Every entry in this file is a machine-learned estimate of what the listed functional would return, not a calculated or measured result. Some random noise has been added.

In the case of a single W interstitial sitting between the Ca5Ge3 (relaxed from COD 1525750) film and the Si(110) surface (remark: an idealized interface), the dopant segregation energy (positive if the dopant prefers the semiconductor interior to every interface site) from estimated r2SCAN is -1.5 eV.
Turning to a complex of the Al interstitial and a single As atom replacing O at nearest-neighbour separation in ZrO2 (P21/c), the estimated HSE06 binding energy (neutral pair relative to its separate neutral parts, positive if bound) amounts to 2.9 eV.
Going by estimated HSE06, the binding energy (energy released when two neutral defects form a neutral pair) for the Br_O substitutional defect with Sb on the Zn sublattice as its nearest neighbour in wurtzite ZnO should be -0.6 eV.
Result for the vacancy-centred SIn3V cluster in germanium, estimated HSE06 level, overall cluster binding energy (all species neutral, positive when more stable than the fully separated parts): 5.2 eV.
What does estimated r2SCAN give for the segregation energy (dopant energy at the best interface site minus that inside the semiconductor) of RhSb on Si(001) with substitutional Te on the Si site at the interface (remark: an idealized interface)? -1.7 eV.
Here the dopant segregation energy (positive if the dopant prefers the semiconductor interior to every interface site) for HfGe (FeB type) on SiGe(001) with one Hf atom in an interstitial position at the interface (remark: an idealized interface) is given by estimated r2SCAN as -2.76 eV.
What does estimated HSE06 give for the neutral-state binding energy of the Be_Zn substitutional defect next to Fe at an interstitial site in ZnS (F-43m)? 1.0 eV.
Here the relaxed work of separation for TiAl(101) on fluorite-type NiSi2(111) with 9.0 B atoms per square nanometre between them (remark: this method has passed no lab check, and failed one on pairs that react) is given by estimated r2SCAN+rVV10 as 2.8 J/m².
In estimated r2SCAN+rVV10, the interfacial work of separation associated with a film of Na(110) on N-ended TaN(11-21) (ε-TaN structure) with 1.2e15 atoms/cm² of C at the interface (remark: this method has passed no lab check, and failed one on pairs that react) is 1.12 J/m².
This section concerns an extra S atom between lattice sites and a single C atom replacing Ge in adjacent positions in the SiGe lattice, whose pair binding strength (energy by which the neutral pair lies below its separate neutral constituents) in estimated HSE06 is 1.27 eV.
With the estimated r2SCAN+rVV10 functional, the relaxed work of adhesion for TiN(001) bonded to ReB2(11-20) (rhenium diboride structure) with 1.3e15 atoms/cm² of O in between (remark: this method has passed no lab check, and failed one on pairs that react) works out to about 2.2 J/m².
The defect-pair binding energy obtained with estimated HSE06 for one Ba atom in place of a host Ga atom next to Cr at an interstitial site in zinc-blende GaSb (remark: all defects neutral) is 1.6 eV.
For a vacancy on the O sublattice paired with a single Fe atom replacing Al at nearest-neighbour distance in rhombohedral LaAlO3, we find the estimated HSE06 pair dissociation energy (energy needed to split the neutral pair into isolated neutral defects) to be 1.0 eV.
Evaluating the relaxed separation work (lower of the values for leaving the impurity on the film or on the substrate) for polar orthorhombic hafnia-type ZrO2(100) coated with Rh(001), with an amount of B equivalent to 0.54 ML at the boundary (remark: not checked against measurements) with estimated r2SCAN gives about 0.9 J/m².
